Output of a DFT surrogate for materials that may not exist.

Calculations on C4H14Sc5NbO11 [P-1, triclinic] with ML-r²SCAN+rVV10 yield an electron band mass of 12 mₑ. Calculations on DyLuCu2S4 [R-3m] with ML-r²SCAN, over all directions yield an electron band mass of 0.7 mₑ.